Surrogate-model predictions for possibly hypothetical materials

[ML-HSE06] MgZn3O4 [Pmn21], F on O's site (remark: further charges may be stable): trap level E_t − E_v (+/0) = 3.20 eV
[ML-r2SCAN] Sr2ScAlO5 (strontium scandium aluminum oxide) [No. 36]: formation enthalpy = -3.36 eV per atom
[ML-r2SCAN+rVV10] AgMg(110)–NaTaO3(010) interface (remark: this method failed a lab check): work of separation W_sep = 0.66 J m-2
[ML-r2SCAN with HSE06 band edges] CuAlS2 (copper aluminum sulfide) [No. 111], antisite aluminum on the sulfur sublattice (Al_S), in the growth environment that most promotes this defect (remark: further charges may be stable): formation energy for E_F in the middle of the band gap = 4.84 eV
[ML-r2SCAN+rVV10 with HSE06 band edges] 1L SnS2 contacted by HfSiS (remark: this method failed a lab check): n-type SBH = 0.25 eV
[ML-r2SCAN] K2ZnH4 (potassium zinc hydride) [No. 70], (1 1 0)-oriented surface: surface energy γ = 0.23 J m-2
[ML-r2SCAN+rVV10] rhombohedral Pt2Te3(0001) on a hexagonal Y5Si3(10-10) substrate (remark: this method failed a lab check): work of separation W_sep = 1.86 J m-2
[ML-r2SCAN] ZnO(10-10) with a HfAl3 overlayer: interfacial energy γ = -2.36 J m-2
[ML-r2SCAN] SrNi3S4 (strontium nickel sulfide) [No. 13]: estimated bandgap energy = 0.34 eV
[ML-r2SCAN+rVV10] intermetallic CuBi3 [No. 14]: G = 12.6 GPa
[ML-r2SCAN] Ag8Te [I4/mmm]: formation enthalpy = 0.03 eV per atom
[ML-r2SCAN+rVV10] C15H16FeO2 [No. 62]: estimated bandgap energy = 3.01 eV
[ML-r2SCAN] (1 0 0) La6Mn9Cr2Fe6Pd24 surface [No. 11]: E_vac − E_F = 3.71 eV
[ML-r2SCAN] SrPdAgSb2 (strontium palladium silver antimonide) [No. 119]: G = 21.8 GPa
[ML-r2SCAN] LiZnSi3Ge2B12 [No. 1]: compression modulus = 141 GPa
[ML-HSE06 on a learned potential's paths] MgAl2SnO6 (magnesium aluminum tin oxide) [No. 1], vacancy-mediated aluminum self-diffusion, ion charge: 3, path: the easiest: migration barrier = 2.21 eV